| Compound | Space group | Functional | Conduction-band spin-splitting coefficient α [eV Å] |
|---|---|---|---|
| C₁₂H₆CdF₂As₂O₄ | No. 15 | ML-r2SCAN + spin-orbit coupling | 0.0000 |
| H13C2Se11Cl3O3 | P-1 | ML-r2SCAN + spin-orbit coupling | 0.0000 |
| Nd₆MgO₄(PO₄)₄ | No. 2 | ML-r2SCAN + spin-orbit coupling | 0.0000 |
| AcLuO3 | Pnma | ML-r2SCAN + spin-orbit coupling | 0.0000 |
| Y₃Ag₃GeS₈ | No. 166 | ML-r2SCAN + spin-orbit coupling | 0.0000 |
| ThSiO₄ | No. 88 | ML-r2SCAN + spin-orbit coupling | 0.0000 |
| AlHf3F15 | R-3c | ML-r2SCAN + spin-orbit coupling | 0.0000 |
| Cs₁₀K₅Sc₅I₁₂F₁₈ | No. 87 | ML-r2SCAN + spin-orbit coupling | 0.0000 |
| Na₃YLa₂S₆ | No. 12 | ML-r2SCAN + spin-orbit coupling | 0.0000 |
| Cu₂CdGeTe₃S | No. 8 | ML-r2SCAN + spin-orbit coupling | 0.9958 |
| NaBe₄P₃ | No. 2 | ML-r2SCAN + spin-orbit coupling | 0.0000 |
| LiAuSe | No. 70 | ML-r2SCAN + spin-orbit coupling | 0.0000 |
| Ba15Zr2C2S4N10O4 | P-1 | ML-r2SCAN + spin-orbit coupling | 0.0000 |
| KGaGeO₄ | No. 148 | ML-r2SCAN + spin-orbit coupling | 0.0000 |
| NaLi7As8F32 | P1 | ML-r2SCAN + spin-orbit coupling | 0.0755 |
| As₁₂H₁₃Cl₃N₄O | No. 2 | ML-r2SCAN + spin-orbit coupling | 0.0000 |